Estimates, from a fitted model

Sc<sub>2</sub>Re<sub>2</sub>Si<sub>2</sub>C    ML-estimated resistivity ρ    1100 μΩ·cm